{"compound": "Na2NpPuS4(100) surface", "space_group": "P2/m, #10", "system": "from the bulk band edges", "method": "ML-r2SCAN+rVV10", "ionization energy [eV]": 3.52}
{"compound": "Zr3Sc8Cu3P15", "space_group": "P-1, #2", "method": "ML-r²SCAN", "unscreened plasma frequency [eV]": 2.35}
{"compound": "Ag2MgSiTeSe3", "space_group": "Cm", "method": "ML-HSE06", "predicted energy gap [eV]": 1.55}
{"compound": "FrCsP2O4F4", "space_group": "Pnma", "method": "ML-r²SCAN", "remark": "without LO-TO splitting", "ω_max(Γ) [cm⁻¹]": 1231}
{"compound": "BaPb2O4", "space_group": "C2/m, #12", "method": "ML-r²SCAN", "heat of formation [eV/atom]": -1.65}
{"compound": "NaCuC2", "space_group": "P4/mmm", "method": "ML-HSE06", "predicted energy gap [eV]": 2.18}
{"compound": "Be4Se3S", "space_group": "Pmn2_1, #31", "system": "Br_S defect", "method": "ML-DD-RSH-CAM", "remark": "further charges may be stable", "donor level (0/+1) above E_v [eV]": 3.89}
{"compound": "KPaAs2O8", "space_group": "P-3m1, #164", "method": "ML-r²SCAN", "effective mass of electrons [m₀]": 7.9}
{"compound": "Sr3Ca9Al4As9P3", "space_group": "Cmce, #64", "method": "ML-r2SCAN+rVV10", "hole effective mass m_h* [m₀]": 0.70}
{"compound": "CsTl2LaSeS2", "space_group": "P21/m", "system": "interstitial S, in the growth that favours it most", "method": "ML-r2SCAN+rVV10 with HSE06 band edges", "remark": "further charges may be stable", "defect formation enthalpy with the Fermi energy at midgap [eV]": 0.70}
{"compound": "a-Bi0.37La0.36Ta0.27O1.77", "method": "ML-r²SCAN", "remark": "a learned potential made the glass", "static dielectric constant": 23.4}
{"compound": "a-Si0.87Al0.08B0.05O1.94", "method": "ML-r2SCAN+rVV10", "remark": "a learned potential made the glass", "E [GPa]": 67}